Surrogate-model predictions

Crystal, Theory, Remark, Interfacial work of separation [J m⁻²]
Sr(001) on B-ended AlB2(0001) (aluminium diboride structure), ML-predicted r2SCAN+rVV10, "this method has passed no lab check, and failed one on pairs that react", 2.42
interface between Zn(0001) and MgB-terminated MgB2(10−14) (aluminium diboride structure), ML-predicted r2SCAN+rVV10, "this method has passed no lab check, and failed one on pairs that react", 1.71
orthorhombic PtO2(010) grown on monoclinic Pb2O3(100), ML-predicted r2SCAN+rVV10, -, 1.39
cubic Ir(111) grown on cubic YPd3(111), ML-predicted r2SCAN+rVV10, -, 3.86
interface between Cu3Au(111) and MoSi2(101) (molybdenum disilicide structure), ML-predicted r2SCAN+rVV10, "this method has passed no lab check, and failed one on pairs that react", 3.15
Pm-3m YbIn(110) on Pm-3m TiIr3(111), ML-predicted r2SCAN+rVV10, -, 3.25
cubic ScPd3(110) grown on hexagonal HfB2(11-20), ML-predicted r2SCAN+rVV10, -, 4.09
Ibam Na3AgO2(001) on I-4 Cu2ZnSnS4(100), ML-predicted r2SCAN+rVV10, -, 0.66
I4/m Nb21S8(110) on Cmcm Hf3AlN(001), ML-predicted r2SCAN+rVV10, -, 4.39
interface between Pd(111) and VSi2(0001) (C40 structure), ML-predicted r2SCAN+rVV10, "this method has passed no lab check, and failed one on pairs that react", 4.43
Pm-3m PrB6(111) on R-3c InF3(01-12), ML-predicted r2SCAN+rVV10, this method failed a lab check: work of separation, 0.9
cubic Nb3Sn(100) grown on tetragonal SrTiN2(001), ML-predicted r2SCAN+rVV10, this method failed a lab check: work of separation, 1.8
RuAl(110) on NbC(001) (rock salt structure), ML-predicted r2SCAN+rVV10, "this method has passed no lab check, and failed one on pairs that react", 2.98
P63/mmc Zr2InN(10-10) on P63mc ZnO(10-10), ML-predicted r2SCAN+rVV10, this method failed a lab check: work of separation, 1.78
interface between Ga(010) and MgGa2O4(001) (spinel structure), ML-predicted r2SCAN+rVV10, this method failed a lab check: a work of adhesion's change between two substrates, 0.44
P63/mmc Tm(10-10) on Fm-3m DyH2(110), ML-predicted r2SCAN+rVV10, -, 1.76
hexagonal Ti2GaC(0001) grown on orthorhombic Cu3Sn(100), ML-predicted r2SCAN+rVV10, -, 3.73
hexagonal BaAgSb(0001) grown on rhombohedral Ba3P2O8(0001), ML-predicted r2SCAN+rVV10, -, 0.65
rhombohedral Bi4Se3(0001) grown on cubic VRh3(110), ML-predicted r2SCAN+rVV10, -, 2.56
hexagonal BaAg5(11-21) grown on hexagonal Zr(0001), ML-predicted r2SCAN+rVV10, -, 2.38
P63/mcm Ta5N6(0001) on Pm-3m LaPd3(111), ML-predicted r2SCAN+rVV10, -, 2.62
Fm-3m ThP(100) on Pm-3m MgAg(100), ML-predicted r2SCAN+rVV10, -, 1.45
tetragonal Sn(110) grown on hexagonal SrPd5(11-21), ML-predicted r2SCAN+rVV10, -, 2.82
cubic Al(111) grown on tetragonal Sr4P2O(001), ML-predicted r2SCAN+rVV10, this method failed a lab check: work of separation, 1.2
tetragonal FeNi(101) grown on hexagonal MnAs(10-11), ML-predicted r2SCAN+rVV10, -, 2.74
cubic YNi2(100) grown on cubic Sr3SnO(100), ML-predicted r2SCAN+rVV10, -, 2.34
P-1 Bi4O7(010) on P-3m1 CaCd2As2(0001), ML-predicted r2SCAN+rVV10, -, 0.66
interface between Nb(110) and ZnWO4(010) (wolframite structure), ML-predicted r2SCAN+rVV10, this method failed a lab check: a work of adhesion's change between two substrates, 2.1
cubic NdHg(111) grown on rhombohedral CrBr3(0001), ML-predicted r2SCAN+rVV10, this method failed a lab check: work of separation, 0.97
cubic CdSe(110) grown on tetragonal CdSnP2(101), ML-predicted r2SCAN+rVV10, -, 0.75
cubic Au(110) grown on monoclinic Pb2O3(10-1), ML-predicted r2SCAN+rVV10, this method failed a lab check: work of separation, 1.16
cubic ZnS(110) grown on TiO2(101) [I4_1/amd], ML-predicted r2SCAN+rVV10, -, 0.96